Yes — the room-temperature ML-estimated thermal conductivity of TbScSe3 is 0.68 W/m·K.

The room-temperature ML-estimated mean atomic volume of K2AgB6HO10 comes to 12.02 Å³ per atom.

One useful number: tetragonal V2GdP2 (I4/mmm, No. 139) has an ML-estimated bulk modulus K of 80 GPa.

Bear in mind that Cs2BiAgI1.67Br4.33 has an ML-estimated band-gap energy of 2.3 electron volts.